# Approximate values from a learned model for known or invented materials (not first-principles results)

Compound, Symmetry, Functional, Predicted band gap [eV]
LiSeOF5, #12, ML-r2SCAN, 4.24